Formula, Symmetry, Case, Method, Remark, (0/+1) level relative to the valence band maximum [eV]
silver gallium oxide (AgGaO2), "R-3m, #166", Mg replacing Ga (Mg(Ga)), ML-r²SCAN with HSE06 band edges, further charges may be stable, 0.03